compound; symmetry; functional; elastic constant (C11) [GPa]
hexagonal Y5AgBi3; P6_3/mcm; ML-r²SCAN; 115
tetragonal MgAgZnCu2; I-4m2; ML-r²SCAN; 128